Estimates for ideal, clean interfaces

ScAlN2(100) [wurtzite (11-20)] with a Ca(111) overlayer; surrogate r2SCAN+rVV10 (remark: this method failed a lab check: work of separation); work of separation: 1.73 J m⁻²